| crystal | space group | theory | states at the Fermi level [per eV per atom] |
|---|---|---|---|
| La10AlIn2Ru3 | I4/mcm | ML-r2SCAN | 0.85 |
| ZrCo6Si4 | P-6m2 | ML-r2SCAN | 0.397 |
| La8GaPd2 | C2/m | ML-r2SCAN | 0.93 |
| Ba3Ni2Sn7 | Cmmm | ML-r2SCAN | 0.562 |
| Mg3Cu2FeIn3 | P-62m | ML-r2SCAN | 0.366 |
| Ca5Mg3 | I4/mcm | ML-r2SCAN | 0.92 |
| Y7Ni2Se2 | Imm2 | ML-r2SCAN | 0.673 |
| Lu2ScIn2Pt | Fmm2 | ML-r2SCAN | 0.526 |
| Ir4Cu2B3 | Amm2 | ML-r2SCAN | 0.287 |
| Sr8RhNi2 | C2/m | ML-r2SCAN+rVV10 | 0.623 |
| CaIrPdSn2 | P4/nmm | ML-r2SCAN | 0.462 |
| Cs2YHg3F12 | R-3m | ML-r2SCAN+U | 0.193 |